Formula; Method; Remark; Work of separation [J/m²]
silica (101) [P4_12_12] on a palladium thiophosphate (0001) substrate, fit 2; ML-r2SCAN+rVV10; this method failed a lab check; 0.69